Surrogate-model predictions

Im-3m Mo(110) on Pm-3m ScPt(110) / estimated r2SCAN+rVV10 / interfacial work of separation: 3.49 J m-2